Rough figures, taken from calculations and perturbed at random

approximate r2SCAN predicts that the Ga_Zr-V_Zr pair in ZrN (rock-salt) (remark: The lowest form has the vacancy as far from the guest as the definition allows, so they may repel, and be kept together only by the definition) has a migration enthalpy (in all three dimensions) of 3.22 eV.
approximate r2SCAN gives migration of interstitial Be in Si in Fd-3m (diamond-cubic, charge +2) (remark: The lowest form's or the saddle's largest moves, in the smaller cell and then in HSE06, add up to over 0.8 Å, so HSE06's value is less sure) an activation energy for migration (in all three dimensions) of 0.01 eV.
approximate HSE06 gives S on As moving with a neighbouring V_As in charge state 0 in BAs in F-43m (zinc-blende) (remark: In r2SCAN the search met a form with two or more host atoms on other elements' sites, 4.0 eV under the path's top; The program warned of excitonic_instability at the lowest form or on the highest hop, so an electronic state may not be the lowest; At the highest saddle the closed shell isn't the lowest electronic state) a kinetic barrier to long-range diffusion (in all three dimensions) of 6.11 eV.
approximate HSE06 predicts that interstitial Fe with charge +2 in In2O3 in Ia-3 (bixbyite, unpaired electrons: 4) has a migration barrier (in all three dimensions) of 1.17 eV.
approximate r2SCAN gives interstitial Br atoms [+1] in β-Si3N4 a rate-limiting migration barrier (along [0 0 1]) of 0.06 eV.
approximate r2SCAN gives scandium migration by the vacancy mechanism in Al2O3 in C2/m (θ-phase, on Al's site, paired with a vacancy of Al, charge -3) a migration barrier (along [0 1 0]) of 2.21 eV.
approximate HSE06 predicts that interstitial W diffusion in ZnSe in F-43m (zinc-blende, charge +3, unpaired electrons: 3) has a migration enthalpy (in all three dimensions) of 1.67 eV.
approximate HSE06 predicts that interstitially diffusing Br in the +1 charge state in ZnO (wurtzite) (remark: In r2SCAN a form with the displaced host atom further from the guest, or the host further rearranged, lies up to 0.2 eV below the lowest compact form) has a rate-limiting migration barrier (within the (0 0 1) plane) of 0.93 eV.
approximate r2SCAN gives interstitial Sn atoms with charge +2 in zinc-blende ZnTe a migration barrier (in all three dimensions) of 0.73 eV.
approximate HSE06 gives Mo(i), q = +2 in ZrSiO4 (zircon-type, unpaired electrons: 2) a hopping barrier for long-range diffusion (along [0 0 1]) of 1.17 eV.
approximate r2SCAN gives mobile interstitial F in the +1 charge state in quartz-type GeO2 a hopping barrier for long-range diffusion (along [0 0 1]) of 0.74 eV.
approximate r2SCAN gives Al interstitial with charge +1 in GaSb (zinc-blende) a rate-limiting migration barrier (in all three dimensions) of 2.06 eV.
approximate HSE06 gives P(i) carrying total charge -1 in Si2N2O (orthorhombic) a kinetic barrier to long-range diffusion (along [0 0 1]) of 1.28 eV.
approximate r2SCAN predicts that the -1 state of diffusing F interstitials in CdTe in F-43m (zinc-blende) has a diffusion barrier (in all three dimensions) of 1.05 eV.
approximate r2SCAN gives Br_i with charge -1 in Ga2O3 (β-phase) (remark: In r2SCAN a form with the displaced host atom further from the guest, or the host further rearranged, lies up to 0.2 eV below the lowest compact form) a diffusion barrier (along [0 1 0]) of 1.01 eV.
approximate HSE06 gives mobile interstitial Mo in the +2 charge state in CaF2 (fluorite-type) (remark: r2SCAN's barrier changed by -0.50 eV from the smaller supercell to the larger, so it may not be converged in the cell's size; The program warned of excitonic_instability at the lowest form or on the highest hop, so an electronic state may not be the lowest; At the highest saddle the closed shell isn't the lowest electronic state; If the spin changes on the way, to 2 unpaired electrons, the barrier in r2SCAN in the smaller cell could be as low as 3.77 eV; If the spin changes on the way, to 4 unpaired electrons, the barrier in r2SCAN could be as low as 2.74 eV; If the spin changes on the way, to 4 unpaired electrons, the barrier in HSE06 could be as low as 2.74 eV) a kinetic barrier to long-range diffusion (in all three dimensions) of 4.42 eV.
approximate r2SCAN predicts that Ag interstitial carrying total charge +2 in LaAlO3 in R-3c (rhombohedral, unpaired electrons: 1) has a migration barrier (in all three dimensions) of 1.54 eV.
approximate HSE06 predicts that mobile interstitial N carrying total charge -1 in Ge (diamond-cubic) (remark: At the lowest form or the saddle a carrier is only weakly bound, and spreads over much of the supercell) has a long-range migration barrier (in all three dimensions) of 0.77 eV.